Estimates from a network trained on simulations for real and hypothetical materials:

According to ML-r2SCAN meta-GGA, a-Ga-Y-Ta-O-N (cation ratio Ga:Y:Ta = 51:35:14, N/(N+O) = 0.34) (remark: a learned potential made the glass) has a per-atom formation energy of -2.23 eV atom⁻¹.
At the ML-r2SCAN meta-GGA level, Sc7Ti14Mn7Cd (space group Immm) shows a formation energy from the elements of -0.01 eV atom⁻¹.